Estimates only: a machine-learned model predicted what each named method would give, and no value below is a calculation or measurement. Some random noise has been added.

The ML-HSE06 binding energy (positive if they attract) (between neutral defects) for a defect pair of the Pd interstitial and substitutional Ni in diamond cubic Si (Fd-3m) is about 1.4 eV.
In ML-HSE06, the complex binding energy for neutral pair from neutral constituents (positive means attraction) associated with a pair made of Sb incorporated on the O sublattice and an O-site vacancy in cuprite red copper oxide is about 1.5 eV.
Density functional theory with ML-r2SCAN+rVV10 puts the work of adhesion (energy per area to part the interface into relaxed surfaces, leaving the impurity where the energy is lower) for the interface between CuAu(101) and anti-CdI2-structured Nb2C(01-11) containing 1.1e15 silicon atoms per square centimetre (remark: this method has passed no lab check, and failed one on pairs that react) at about 2.2 J m⁻².
The table lists the ML-HSE06 binding energy (positive if they attract) (between neutral defects) for interstitial H next to interstitial N in rhombohedral LaAlO3 (R-3c) as 4.4 eV.
The predicted binding energy (positive if they attract) (between neutral defects) for a pair made of interstitial sulfur and tellurium at the oxygen position in cubic Y2O3 (Ia-3, #206), using ML-HSE06, is 1.5 eV.
ML-r2SCAN puts the work of separation (relaxed separated slabs minus the joined interface, per unit area, with the impurity on its preferred side) for a layer of CuZn(110) on a substrate of Fe2P-structured Pd2Si(10-11) with an amount of carbon equivalent to 1/4 ML sandwiched between them (remark: not checked against measurements) at 2.1 J m⁻².
Using ML-HSE06, we find that the binding energy (positive if they attract) (between neutral defects) for substitutional Si on the N site neighboring substitutional Zn on the Al site in wurtzite aluminum nitride (P6$_{3}$mc) is about 1.9 eV.
Turning to a C–Te defect pair (Cᵢ–Te_Si) in Si, the ML-HSE06 binding energy (positive if they attract) (between neutral defects) amounts to 0.3 eV.
For a single niobium interstitial at the junction of Pt and Si(110) (remark: an idealized interface), the ML-r2SCAN segregation energy per atom (most stable interface position minus a position inside the semiconductor) is about -1.88 eV.
ML-r2SCAN dopant segregation energy for bismuth substituting for Si where Zr5Ge3 (Mn5Si3 type) meets Si(110) (remark: an idealized interface): about -1.2 eV.
[ML-HSE06] The defect-pair binding energy for the 1NN complex of the zinc adatom with silicon at a site normally held by Mo in 1L MoTe2 (remark: all defects neutral) is 2.0 eV.
ML-r2SCAN puts the segregation energy (negative when the best interface site is more stable than a site inside the semiconductor) for LaGe on Si(111) with the O_i defect at the interface (remark: an idealized interface) at -1.22 eV.
